Approximate values: calculated results with some random noise added.

Applied to LiNbO₃ (112̄0) with an Al₃Sc (111) overlayer, approximate r²SCAN+rVV10 with HSE06 band edges gives the Schottky barrier Φ_n as about 0.4 eV.
Applied to a substitutional boron impurity at the amorphous-Ti₀.₅₀Ge₀.₅₀-on-Ge contact (sample 1, atomic plane 1, Ge site 1, first shell of 1 Ti and 4 Ge), approximate HSE06 with spin–orbit coupling gives the segregation energy ΔE_seg vs. bulk as about 0.57 eV.
Applied to N on O's site next to W on In's site in bixbyite In2O3 (Ia-3), approximate r²SCAN gives the metastable (+4/+3) defect level above the top of the valence band as -0.12 eV.
The table lists the approximate r²SCAN minimum computed energy of the pair at 5.39 Å relative to the pair at its shortest separation (total charge -3) for sodium incorporated on the zinc sublattice adjacent to a vacant zinc site in zinc-blende ZnS (remark: Na_Zn–v_Zn can rearrange into a lower defect) as -0.47 eV.
Here the segregation energy ΔE_seg vs. bulk for silicon contacted by amorphous Co₀.₅₀Si₀.₅₀ (sample 2) with P in place of Si at site 3 of plane 3 (4 neighboring Si atoms) is given by approximate r²SCAN (VASP, relaxed) as about -0.6 eV.
For a system consisting of fluorine incorporated on the oxygen sublattice adjacent to tungsten incorporated on the hafnium sublattice in ordered Hf₀.₅Zr₀.₅O₂ (Pc, alloy with ordered site occupancy), the approximate HSE06 binding energy E_b (positive if bound) for neutral defects is 0.76 eV.
For a system consisting of Cl migration by the interstitial mechanism in ZrSiO4 (I41/amd, zircon-type, charge +1), the approximate r²SCAN migration barrier ΔE_m in all three dimensions (upper limit) is about 1.1 eV.
Approximate r²SCAN (VASP, relaxed) | silicon contacted by amorphous Ti₀.₅₀Si₀.₅₀ (sample 1) with Sb in place of Si at site 4 of plane 4 (4 neighboring Si atoms) | segregation energy ΔE_seg vs. bulk | -0.43 eV
The ΔG_seg (bulk → GB) for the Al(Ge) alloy at 850 K, according to approximate r²SCAN, is -0.48 eV.
Property: migration barrier ΔE_m in all three dimensions (upper limit); system: Oᵢ diffusion in hexagonal boron nitride (P6₃/mmc, q=0); approximate r²SCAN value: about 1.8 eV.
The predicted CBM of Al₀.₃₇₅Ga₀.₆₂₅As₀.₉₃₇₅Sb₀.₀₆₂₅ relative to In₀.₁₈₇₅Al₀.₈₁₂₅As for In0.1875Al0.8125As/Al0.375Ga0.625As0.9375Sb0.0625 on AlAs(001), using approximate HSE06 with spin–orbit coupling, is 0.18 eV.
Q: What is the approximate HSE06 interfacial segregation energy relative to bulk In₀.₅Al₀.₅As for Al- or In-site Sc at the In₀.₅Al₀.₅As-on-InP(001) interface (1.43·10¹⁴ at./cm²)? A: -0.24 eV.
In the case of cobalt-vacancy-assisted migration of cobalt-site zinc in hcp cobalt metal (P6₃/mmc), the highest saddle-point energy for solute jumps from approximate r²SCAN is 0.40 eV.
